Surrogate-model predictions

K2S(110) with a rhombohedral Al2O3(01-12) overlayer; estimated r2SCAN+rVV10; interfacial work of separation 0.6 J m⁻²
GaP(100) with a HoRh(100) overlayer; estimated r2SCAN+rVV10 (remark: this method failed a lab check: work of separation); interfacial work of separation 3.5 J m⁻²